Estimates for ideal, clean interfaces

| Formula | Theory | Remark | Work of separation [J/m^2] |
|---|---|---|---|
| I41/amd WB(001) on I-42d CdSnAs2(100) | estimated r²SCAN+rVV10 | this method failed a lab check: work of separation | 1.65 |
| HfIr3(100) (Pm-3m) with a magnesium(10-10) (P6_3/mmc) overlayer | estimated r²SCAN+rVV10 | - | 4.12 |
| P63/mmc AuSn(0001) on Im-3m W(110) | estimated r²SCAN+rVV10 | - | 3.25 |
| titanium disilicide (010) (Cmcm) with a SRO(010) (Pnma) overlayer | estimated r²SCAN+rVV10 | - | 4.34 |
| lanthanum oxytelluride (102) (I4/mmm) with a tantalum digermanide (10-10) (P6_222) overlayer | estimated r²SCAN+rVV10 | this method failed a lab check: work of separation | 1.33 |
| antimony(0001) (R-3m) with a trichromium silicide (110) (Pm-3n) overlayer | estimated r²SCAN+rVV10 | - | 3.26 |
| gold(001)/zinc oxide (10−10) stack | estimated r²SCAN+rVV10 | this method failed a lab check: a work of adhesion's change between two substrates | 1.28 |
| indium(101)/YLF(112) stack | estimated r²SCAN+rVV10 | this method failed a lab check: a work of adhesion's change between two substrates | 0.27 |
| niobium nitride (100) (Fm-3m) with a TiRu(111) (Pm-3m) overlayer | estimated r²SCAN+rVV10 | - | 3.09 |
| PtIn2(111) (Fm-3m) with a protactinium nitride (111) (Fm-3m) overlayer | estimated r²SCAN+rVV10 | - | 2.54 |
| sodium(100) (Im-3m) with a Ba3SnO(100) (Pm-3m) overlayer | estimated r²SCAN+rVV10 | - | 0.71 |
| neodymium monoselenide (100) (Fm-3m) with an yttrium antimonide (100) (Fm-3m) overlayer | estimated r²SCAN+rVV10 | - | 1.27 |